Estimates for ideal, clean interfaces

At the estimated r2SCAN+rVV10 level, an AuBr(001) [P4_2/ncm]/Na4OI2(001) [I4/mmm] junction shows a W_sep of 0.18 J m⁻².
At the estimated r2SCAN+rVV10 level, a Ni3C(01-12) [R-3c]/PdCoO2(0001) [R-3m] junction shows a W_sep of 4.4 J m⁻².
At the estimated r2SCAN+rVV10 level, a PbSe(100) [Fm-3m]/LaP(100) [Fm-3m] junction shows a W_sep of 1.31 J m⁻².
At the estimated r2SCAN+rVV10 level, Cmcm VB(010) on Fm-3m CrN(100) (remark: this method failed a lab check: work of separation) shows a W_sep of 4.62 J m⁻².
At the estimated r2SCAN+rVV10 level, a Tc(0001) [P6_3/mmc]/CuSe2(001) [Pnnm] junction shows a W_sep of 3.27 J m⁻².
According to estimated r2SCAN+rVV10, Fm-3m Al(110) on Cmcm NbB(010) has a W_sep of 3.76 J m⁻².
At the estimated r2SCAN+rVV10 level, a LaCd(110) [Pm-3m]/SrHg(100) [Pm-3m] junction shows a W_sep of 1.53 J m⁻².
At the estimated r2SCAN+rVV10 level, Ni(111) bonded to NaCl(110) (rock salt type) (remark: this method failed a lab check: a work of adhesion's change between two substrates) shows a W_sep of 0.68 J m⁻².
According to estimated r2SCAN+rVV10, Cmcm Zr3AlN(001) on P-31m SrSb2O6(10-11) (remark: this method failed a lab check: work of separation) has a W_sep of 3.34 J m⁻².
At the estimated r2SCAN+rVV10 level, Ni(001) on ZrSi(111) (FeB structure) (remark: this method has passed no lab check, and failed one on pairs that react) shows a W_sep of 4.13 J m⁻².
According to estimated r2SCAN+rVV10, a Rh2O3(100) [Pbcn]/CaO(100) [Fm-3m] junction has a W_sep of 1.29 J m⁻².
According to estimated r2SCAN+rVV10, I4/mmm In(110) on I4/mmm Ba2ZrO4(001) (remark: this method failed a lab check: work of separation) has a W_sep of 0.65 J m⁻².
According to estimated r2SCAN+rVV10, a V3Si(100) [Pm-3n]/Pt(111) [Fm-3m] junction has a W_sep of 5.38 J m⁻².
According to estimated r2SCAN+rVV10, a NiSb2(101) [Pnnm]/Au(100) [Fm-3m] junction has a W_sep of 1.77 J m⁻².
According to estimated r2SCAN+rVV10, a Nb3Sn(100) [Pm-3n]/Cs2SnCl6(100) [Fm-3m] junction (remark: this method failed a lab check: work of separation) has a W_sep of 0.52 J m⁻².
According to estimated r2SCAN+rVV10, P-3m1 TiSe2(0001) on Fm-3m Ni(111) has a W_sep of 1.6 J m⁻².
According to estimated r2SCAN+rVV10, a SrCN2(01-12) [R-3m]/RbLuS2(0001) [R-3m] junction has a W_sep of 0.23 J m⁻².
According to estimated r2SCAN+rVV10, a Pt(100) [Fm-3m]/ZnTe(110) [F-43m] junction (remark: this method failed a lab check: work of separation) has a W_sep of 2.17 J m⁻².
At the estimated r2SCAN+rVV10 level, a Mo5Si3(100) [I4/mcm]/TiRu(100) [Pm-3m] junction shows a W_sep of 4.65 J m⁻².
At the estimated r2SCAN+rVV10 level, Os(0001) bonded to In2O3(01−12) (corundum structure) (remark: this method failed a lab check: a work of adhesion's change between two substrates) shows a W_sep of 2.05 J m⁻².
At the estimated r2SCAN+rVV10 level, a TiS2(0001) [P-3m1]/Ag2SeO4(001) [Fddd] junction shows a W_sep of 0.43 J m⁻².
At the estimated r2SCAN+rVV10 level, a LaGa2(0001) [P6/mmm]/AgScSe2(10-10) [P-3m1] junction (remark: this method failed a lab check: work of separation) shows a W_sep of 1.98 J m⁻².
At the estimated r2SCAN+rVV10 level, a NiAl(110) [Pm-3m]/ScTaO4(010) [P2/c] junction (remark: this method failed a lab check: work of separation) shows a W_sep of 1.07 J m⁻².
At the estimated r2SCAN+rVV10 level, P4/mcc TaTe4(110) on P213 RuSi(110) (remark: this method failed a lab check: work of separation) shows a W_sep of 1.43 J m⁻².
At the estimated r2SCAN+rVV10 level, Cmcm ScGe(010) on F-43m GaP(110) (remark: this method failed a lab check: work of separation) shows a W_sep of 1.41 J m⁻².
According to estimated r2SCAN+rVV10, Pnnm Pd2B(101) on I4/mmm TiH2(101) has a W_sep of 2.37 J m⁻².
According to estimated r2SCAN+rVV10, a MgPd(111) [Pm-3m]/TiSe2(0001) [P-3m1] junction has a W_sep of 1.31 J m⁻².
According to estimated r2SCAN+rVV10, an YB12(111) [Fm-3m]/CdTe(111)B [F-43m] junction (remark: this method failed a lab check: work of separation) has a W_sep of 0.84 J m⁻².
At the estimated r2SCAN+rVV10 level, a LaCuO3(11-20) [R-3c]/YSi(111) [Cmcm] junction shows a W_sep of 4.7 J m⁻².
According to estimated r2SCAN+rVV10, an IrSi(011) [Pnma]/Cu2GeTe3(121) [Imm2] junction has a W_sep of 1.32 J m⁻².
According to estimated r2SCAN+rVV10, a LaTaO4(100) [P2_1/c]/CaSnO3(001) [Pnma] junction has a W_sep of 1.48 J m⁻².
At the estimated r2SCAN+rVV10 level, an Ag(100) [Fm-3m]/Nd2O2Se(0001) [P-3m1] junction (remark: this method failed a lab check: work of separation) shows a W_sep of 0.84 J m⁻².